Machine-learning estimates, not calculations

Compound; Method; Work of separation W_sep [J m-2]
P42/mnm RuIn3(001) on Pnma ScAlO3(001); ML-estimated r2SCAN+rVV10; 0.78